# Approximate values from a learned model for possibly hypothetical materials (not simulated directly)

film of Pd5B2 on InAlAs2 (110) by ML-r²SCAN with HSE06 band edges (remark: this method failed a lab check) → n-type Schottky barrier 0.60 eV
film of Ti3Pt5 on N-terminated diamond (001) by ML-r²SCAN with HSE06 band edges (remark: this method failed a lab check) → n-type Schottky barrier 3.43 eV
Pd2Ga on InAlAs2(001) by ML-r²SCAN with HSE06 band edges (remark: this method failed a lab check) → n-type Schottky barrier 0.67 eV
film of AuIn2 on AlGaAs2 (110) by ML-r²SCAN with HSE06 band edges (remark: this method failed a lab check) → n-type Schottky barrier 1.10 eV
Pt3Ga on AlGaN2(000-1) by ML-r²SCAN with HSE06 band edges (remark: this method failed a lab check) → n-type Schottky barrier 2.46 eV
film of ErH2 on InP (110) by ML-r²SCAN with HSE06 band edges (remark: this method failed a lab check; 4f levels left out) → n-type Schottky barrier 0.11 eV
film of Ta3B4 on AlN (000-1) by ML-r²SCAN with HSE06 band edges (remark: this method failed a lab check) → n-type Schottky barrier 2.17 eV
film of RhO2 on Si (111) by ML-r²SCAN with HSE06 band edges (remark: this method failed a lab check) → n-type Schottky barrier 0.54 eV
VB2 on GaAs(001) by ML-r²SCAN with HSE06 band edges (remark: this method failed a lab check) → n-type Schottky barrier 0.58 eV
film of Hf3Rh5 on ZnO (000-1) by ML-r²SCAN with HSE06 band edges (remark: this method failed a lab check) → n-type Schottky barrier 0.12 eV
film of Ba on c-BN (110) by ML-r²SCAN with HSE06 band edges (remark: this method failed a lab check) → n-type Schottky barrier 1.68 eV
film of IrTe2 on N-terminated diamond (001) by ML-r²SCAN with HSE06 band edges (remark: this method failed a lab check) → n-type Schottky barrier 3.33 eV
film of TiCr2 on Ge (001) by ML-r²SCAN with HSE06 band edges (remark: this method failed a lab check) → n-type Schottky barrier 0.50 eV
film of TaRu on 3C-SiC (110) by ML-r²SCAN with HSE06 band edges (remark: this method failed a lab check) → n-type Schottky barrier 0.61 eV
film of Nb3Ir on AlAs (001) by ML-r²SCAN with HSE06 band edges (remark: this method failed a lab check) → n-type Schottky barrier 0.80 eV
YSe on diamond(001) by ML-r²SCAN with HSE06 band edges (remark: this method failed a lab check) → n-type Schottky barrier 4.49 eV
film of Fe2CuGe2 on Si (001), with P segregated at the interface by ML-r²SCAN with HSE06 band edges (remark: this method failed a lab check) → n-type Schottky barrier 0.41 eV
PtPb4 on β-Ga2O3(001) by ML-r²SCAN with HSE06 band edges (remark: this method failed a lab check) → n-type Schottky barrier 0.89 eV
RhSi on c-BN(001) by ML-r²SCAN with HSE06 band edges (remark: this method failed a lab check) → n-type Schottky barrier 3.16 eV
RuSb on c-BN(110) by ML-r²SCAN with HSE06 band edges (remark: this method failed a lab check) → n-type Schottky barrier 3.03 eV
NbS on AlGaN2(0001) by ML-r²SCAN with HSE06 band edges (remark: this method failed a lab check) → n-type Schottky barrier 0.73 eV
Pt3Sn on CdZnTe2(110) by ML-r²SCAN with HSE06 band edges (remark: this method failed a lab check) → n-type Schottky barrier 0.66 eV
film of PtSb on 4H-SiC (0001) by ML-r²SCAN with HSE06 band edges (remark: this method failed a lab check) → n-type Schottky barrier 1.59 eV
Mo on AlGaN2(0001) by ML-r²SCAN with HSE06 band edges (remark: this method failed a lab check) → n-type Schottky barrier 1.60 eV
film of Ti3Cu4 on Ge (111) by ML-r²SCAN with HSE06 band edges (remark: this method failed a lab check) → n-type Schottky barrier 0.48 eV
film of Pd5B2 on ZnTe (110) by ML-r²SCAN with HSE06 band edges (remark: this method failed a lab check) → n-type Schottky barrier 1.15 eV
film of La2Ni3 on N-terminated diamond (111) by ML-r²SCAN with HSE06 band edges (remark: this method failed a lab check) → n-type Schottky barrier 1.26 eV
film of Sc5Pb3 on AlGaN2 (10-10) by ML-r²SCAN with HSE06 band edges (remark: this method failed a lab check) → n-type Schottky barrier 1.51 eV
film of Sc5Si3 on AlP (001) by ML-r²SCAN with HSE06 band edges (remark: this method failed a lab check) → n-type Schottky barrier 0.35 eV
film of IrSn2 on AlP (001) by ML-r²SCAN with HSE06 band edges (remark: this method failed a lab check) → n-type Schottky barrier 0.84 eV
film of ErAs on In2AsP (001) by ML-r²SCAN with HSE06 band edges (remark: this method failed a lab check; 4f levels left out) → n-type Schottky barrier 0.04 eV
film of Ti3Cu4 on H-terminated diamond (001) by ML-r²SCAN with HSE06 band edges (remark: this method failed a lab check) → n-type Schottky barrier 4.69 eV